In3PS3 (101) (space group Cm, No. 8) by ML-r2SCAN+rVV10 => surface energy per unit area 0.59 J/m2
Cd deposited on AlGaSb2(001) by ML-DFT-r2SCAN => interfacial energy per unit area (γ_int) 0.44 J/m2